Rough figures, taken from calculations and perturbed at random.

The approximate r²SCAN+rVV10 with HSE06 band edges prediction for the valence band step from MoSTe to ZrS2 of a bilayer with MoSTe on top of ZrS2 (remark: unreliable, as it has next to no gap; this method failed a lab check: barrier for holes) is -1.51 eV.
In this work, the valence band step from GaSe to PbBi2Te4 for a bilayer with GaSe on top of PbBi2Te4 (remark: this method failed a lab check: barrier for holes) at the approximate r²SCAN+rVV10 with HSE06 band edges level is 0.4 eV.
Entry for a bilayer with MoS2 on top of MgPSe3 (remark: this method failed a lab check: barrier for holes): approximate r²SCAN+rVV10 with HSE06 band edges valence band step from MoS2 to MgPSe3 = -0.12 eV.
Within approximate r²SCAN+rVV10 with HSE06 band edges, the valence band step from HfNI to Mo0.5W0.5Se2 for a bilayer with HfNI on top of Mo0.5W0.5Se2 (remark: this method failed a lab check: barrier for holes) comes to about 0.08 eV.
In the approximate r²SCAN+rVV10 with HSE06 band edges description of a bilayer with Mo0.75W0.25Se2 on top of MoSSe (remark: this method failed a lab check: barrier for holes), the valence band step from Mo0.75W0.25Se2 to MoSSe is about 0.11 eV.
If you need the valence band step from LaOCl to CdCl2 for a bilayer with LaOCl on top of CdCl2 (remark: this method failed a lab check: barrier for holes), approximate r²SCAN+rVV10 with HSE06 band edges gives -0.6 eV.
For reference, the approximate r²SCAN+rVV10 with HSE06 band edges valence band step from Sb2Te2Se to MoS2 for a bilayer with Sb2Te2Se on top of MoS2 (remark: this method failed a lab check: barrier for holes) is -0.86 eV.
Applied to a bilayer with WS2 on top of Sb2Te3 (remark: this method failed a lab check: barrier for holes), approximate r²SCAN+rVV10 with HSE06 band edges gives the valence band step from WS2 to Sb2Te3 as about 0.34 eV.
The approximate r²SCAN+rVV10 with HSE06 band edges prediction for the valence band step from Mo0.25W0.75S2 to PtTeS of a bilayer with Mo0.25W0.75S2 on top of PtTeS (remark: this method failed a lab check: barrier for holes) is 0.08 eV.
The approximate r²SCAN+rVV10 with HSE06 band edges valence band step from In2Se3-tet to PtS2 for a bilayer with In2Se3-tet on top of PtS2 (remark: this method failed a lab check: barrier for holes) is -1.06 eV.
Question: For HfS2 on WSi2N4 (remark: this method failed a lab check: barrier for holes), what is the valence band step from HfS2 to WSi2N4 in approximate r²SCAN+rVV10 with HSE06 band edges? Answer: 1.17 eV.
The valence band step from InSe to SnSe for a bilayer with InSe on top of SnSe (remark: this method failed a lab check: barrier for holes), according to approximate r²SCAN+rVV10 with HSE06 band edges, is 1.7 eV.
For a bilayer with Mo0.5W0.5Te2 on top of HfSeS (remark: this method failed a lab check: barrier for holes), we find the approximate r²SCAN+rVV10 with HSE06 band edges valence band step from Mo0.5W0.5Te2 to HfSeS to be about -0.45 eV.
Approximate r²SCAN+rVV10 with HSE06 band edges valence band step from ZrNI to MoSi2N4 for a bilayer with ZrNI on top of MoSi2N4 (remark: this method failed a lab check: barrier for holes): about -0.8 eV.
Density functional theory with approximate r²SCAN+rVV10 with HSE06 band edges puts the valence band step from GaSe to PbFI for a bilayer with GaSe on top of PbFI (remark: this method failed a lab check: barrier for holes) at about -0.41 eV.
The predicted valence band step from LaOCl to WSSe for a bilayer with LaOCl on top of WSSe (remark: this method failed a lab check: barrier for holes), using approximate r²SCAN+rVV10 with HSE06 band edges, is about 3.0 eV.
In approximate r²SCAN+rVV10 with HSE06 band edges, the valence band step from CdBr2 to MoTeS associated with a bilayer with CdBr2 on top of MoTeS (remark: this method failed a lab check: barrier for holes) is 1.58 eV.
With exchange and correlation described by approximate r²SCAN+rVV10 with HSE06 band edges, the valence band step from HfSe3 to CdI2 for HfSe3 on CdI2 (remark: this method failed a lab check: barrier for holes) is -0.84 eV.
